crystal	space group	case	method	remark	result
amorphous Ga13Ge7Te80	-	-	ML-r²SCAN with HSE06's shift	a learned potential made the glass; this method failed a lab check	estimated optical gap E_opt from Tauc extrapolation 0.63 eV
Bi(0001)–La-terminated X1 oxyorthosilicate-structured La2SiO5(010) interface	-	-	ML-r²SCAN+rVV10 with HSE06 band edges	-	barrier height Φ_Bn 2.87 eV
interface of InGaN (In fraction 0.1875) with AlGaN (Al fraction 0.5) (substrate: AlN(0001))	-	-	ML-HSE06 + SOC	this method failed a lab check	conduction band offset (Al0.5Ga0.5N relative to In0.1875Ga0.8125N) 1.20 eV
largely disordered PtSc deposited on HfO2, with 4.5 O/nm² at the interface	-	-	ML-r2SCAN	a learned potential made the glass; this method failed a lab check	effective workfunction Φ_eff 3.77 eV
Ta3Re2CuNb2B	P-62m	(10-10) surface	ML-r2SCAN	-	surface formation energy 2.94 J m-2
tetragonal CuHg2BSe4	I-4, #82	-	ML-HSE06	-	estimated E_g 0.69 eV
monoclinic Ca7Co12CrO32	Cm, #8	-	ML-r²SCAN+U	-	estimated E_g 0.89 eV
K0.5Na0.5NbO3/Ba0.5Sr0.5HfO3 on BaSnO3(001)	-	-	an ML model of a dielectric-dependent hybrid + SOC	this method failed a lab check	valence band offset (K0.5Na0.5NbO3 relative to Ba0.5Sr0.5HfO3) 0.68 eV
amorphous (HfO2)0.78(SrO)0.12(TiO2)0.1	-	-	ML-r2SCAN	a learned potential made the glass	ε_s 18.6
orthorhombic Ba3InSe4Cl(011) surface	Pnma, #62	from the bulk band edges	ML-HSE06	-	valence band maximum below the vacuum level 5.15 eV
amorphous Ge25As24S51	-	-	ML-r²SCAN+rVV10	a learned potential made the glass	per-atom formation energy -0.16 eV/atom
cubic Lu3Al5O12	Ia-3d, #230	-	ML-r2SCAN	-	average linear thermal expansivity at room temperature 6.8 10⁻⁶/K